Approximate values from a learned model for known or invented materials

HgBe₃O₄ (space group No. 33) was studied in ML-r2SCAN+rVV10, where its average electron effective mass equals 0.5 mₑ.

Sc2GaF9 (space group P-3m1) was studied in ML-r2SCAN, where its average electron effective mass equals 7 mₑ.

MgWO₄·H₂O (space group No. 15) was studied in ML-r2SCAN, where its average electron effective mass equals 4 mₑ.

Ba₂O₃ (space group No. 14) was studied in ML-r2SCAN, where its average electron effective mass equals 1.3 mₑ.

Within ML-r2SCAN, Cs₂XeF₈ (space group No. 44) is found to have an average electron effective mass of 7 mₑ.

Within ML-r2SCAN, RbEu(SO₄)₂ (space group No. 12) is found to have an average electron effective mass of 15 mₑ.

Ra₂SiOF₆ (space group No. 1) was studied in ML-r2SCAN+U+rVV10, where its average electron effective mass equals 0.5 mₑ.

Within ML-r2SCAN, CsKPbO₃ (space group No. 15) is found to have an average electron effective mass of 0.5 mₑ.

Within ML-r2SCAN, GaB₄As₅ (space group No. 82) is found to have an average electron effective mass of 0.3 mₑ.

Within ML-r2SCAN+rVV10, RbK₂TlBr₄ (space group No. 10) is found to have an average electron effective mass of 0.6 mₑ.

Ca₂GeSe₂S₂ (space group No. 40) was studied in ML-r2SCAN+rVV10, where its average electron effective mass equals 0.6 mₑ.

C₁₆H₁₀N₄O₅ (space group No. 43) was studied in ML-r2SCAN+rVV10, where its average electron effective mass equals 9 mₑ.

Ca2Co10Cu3O20 (space group Imma) was studied in ML-r2SCAN+U, where its average electron effective mass equals 3 mₑ.

SiAs (space group R3m) was studied in ML-r2SCAN+rVV10, where its average electron effective mass equals 0.3 mₑ.

Within ML-r2SCAN+U, MgSbO(PO₄) (space group No. 1) is found to have an average electron effective mass of 1.2 mₑ.

Within ML-r2SCAN+rVV10, Ba₂PtTiO₆ (space group No. 225) is found to have an average electron effective mass of 0.4 mₑ.

SnTa2O6 (space group P-1) was studied in ML-r2SCAN, where its average electron effective mass equals 2.1 mₑ.

Within ML-r2SCAN+rVV10, Fr₄CsNaY₂Br₁₂ (space group No. 2) is found to have an average electron effective mass of 1.5 mₑ.

Ge₅H₈N₄O₆ (space group No. 2) was studied in ML-r2SCAN+rVV10, where its average electron effective mass equals 0.7 mₑ.

Sn₃Ge₁₅As₂O₄₁ (space group No. 111) was studied in ML-r2SCAN, where its average electron effective mass equals 0.3 mₑ.

BaNbCuSbF₁₃ (space group No. 8) was studied in ML-r2SCAN, where its average electron effective mass equals 7 mₑ.

K₈Pb₃HgCl₁₆ (space group No. 12) was studied in ML-r2SCAN+rVV10, where its average electron effective mass equals 1.5 mₑ.

Within ML-r2SCAN, YBi₇V₂₄O₇₂ (space group No. 5) is found to have an average electron effective mass of 7 mₑ.

Within ML-r2SCAN, YPtAsO6 (space group P312) is found to have an average electron effective mass of 2.1 mₑ.

Cs2GdScO4 (space group P-3m1) was studied in ML-r2SCAN, where its average electron effective mass equals 0.6 mₑ.

Within ML-r2SCAN, In₅O₄(OsO₃)₂Br₃ (space group No. 12) is found to have an average electron effective mass of 1.9 mₑ.

Within ML-r2SCAN, Rb2KScH6 (space group Fm-3m) is found to have an average electron effective mass of 0.9 mₑ.

CsRb₂SbS₄ (space group No. 121) was studied in ML-r2SCAN+rVV10, where its average electron effective mass equals 0.8 mₑ.

Within ML-r2SCAN, ZnAl2Se3S (space group P1) is found to have an average electron effective mass of 0.25 mₑ.

Within ML-r2SCAN, Y₃IrO₇ (space group No. 38) is found to have an average electron effective mass of 5 mₑ.

Bi₄H₁₉C₁₂NO₈ (space group No. 25) was studied in ML-r2SCAN+rVV10, where its average electron effective mass equals 1.0 mₑ.

Within ML-r2SCAN, Zn₂Si₂As₃P (space group No. 5) is found to have an average electron effective mass of 0.4 mₑ.